ML estimates for materials that may not exist (not first-principles results)

When I4/mmm MoSi2(001) on Fddd Sc2Se3(001) is calculated with ML-r2SCAN+rVV10 with HSE06 band edges (remark: this method failed a lab check), the electron barrier is 0.31 eV.
We ran ML-r2SCAN+rVV10 with HSE06 band edges on Fm-3m SrTe(100) on F-43m ZnSe(110) and found that its valence offset (film less substrate) is 0.72 eV.
When R-3m YOF(0001) on P42/mnm SnO2(101) is calculated with ML-r2SCAN+rVV10 (remark: this method failed a lab check), the work of separation is 1.12 J/m².
When the interface between YGa2 and AlN(0001) is calculated with ML-r2SCAN with HSE06 band edges (remark: this method failed a lab check), the electron barrier is 2.40 eV.